Estimates from a network trained on simulations for known or invented materials (not calculations).

When Tl3In in contact with SiO2 is calculated with ML-r2SCAN (remark: a learned potential made the glass), the work per unit area to separate the interface without relaxation is 0.09 J/m^2. When Cr3W in contact with SiO2 is calculated with ML-r2SCAN (remark: a learned potential made the glass), the work per unit area to separate the interface without relaxation is 1.86 J/m^2. We ran ML-r2SCAN on Y3Ba in contact with ZrO2 (remark: a learned potential made the glass) and found that its work per unit area to separate the interface without relaxation is 3.93 J/m^2. When largely disordered Hf3Ni in contact with Al2O3 is calculated with ML-r2SCAN (remark: a learned potential made the glass), the work per unit area to separate the interface without relaxation is 4.16 J/m^2. When MoOs in contact with ZrO2, with 7 interfacial O atoms per nm² is calculated with ML-r2SCAN (remark: a learned potential made the glass), the work per unit area to separate the interface without relaxation is 2.78 J/m^2. When crystalline Zn in contact with Al2O3, with 7 interfacial O atoms per nm² is calculated with ML-r2SCAN (remark: a learned potential made the glass), the work per unit area to separate the interface without relaxation is 2.82 J/m^2. When AlY on amorphous ZrO2 is calculated with ML-r2SCAN (remark: a learned potential made the glass), the work per unit area to separate the interface without relaxation is 3.49 J/m^2. We ran ML-r2SCAN on AgSc in contact with HfO2, with 4.5 interfacial O atoms per nm² (remark: a learned potential made the glass) and found that its work per unit area to separate the interface without relaxation is 4.01 J/m^2. We ran ML-r2SCAN on crystalline Ti3AlN4 in contact with HfSiO4 (remark: a learned potential made the glass) and found that its work per unit area to separate the interface without relaxation is 1.23 J/m^2. When GaPt in contact with SiO2 is calculated with ML-r2SCAN (remark: a learned potential made the glass), the work per unit area to separate the interface without relaxation is 0.18 J/m^2. When largely disordered TaZn in contact with Al2O3, with 4.5 interfacial O atoms per nm² is calculated with ML-r2SCAN (remark: a learned potential made the glass), the work per unit area to separate the interface without relaxation is 2.61 J/m^2. We ran ML-r2SCAN on HfPd on amorphous HfSiO4 (remark: a learned potential made the glass) and found that its work per unit area to separate the interface without relaxation is 2.22 J/m^2.